A fitted model's guesses for real and hypothetical materials

crystal, symmetry, system, method, remark, result
Yb14YCdBiPd, Pmn21, -, ML-r²SCAN, -, free-carrier plasma frequency 1.30 eV
crystalline IrHfN2 on amorphous Al2O3, -, -, ML-r²SCAN, a learned potential made the glass, rigid work of separation 1.38 J m-2
tetragonal ZnGeAs2(110) covered by trigonal La2O2Se(0001), -, -, ML-r2SCAN+rVV10, this method failed a lab check, work per unit area to separate the interface into two free surfaces 0.71 J m-2
TlAu2GaO4, I-4, -, ML-HSE06+D3, -, predicted E_gap 0.16 eV
amorphous Sr50Al50 oxide, -, -, ML-r²SCAN, a learned potential made the glass, static dielectric constant ε0 10.8
Sr2HgO3, R-3m, -, ML-r²SCAN, -, G 20.1 GPa
In6P2Te3S, C2/m, -, ML-r2SCAN+rVV10, -, bulk modulus B0 59 GPa
Fe3Zn13, Amm2, "V(Fe)⁰ center, Fe-rich regime", ML-r²SCAN, -, formation energy 0.47 eV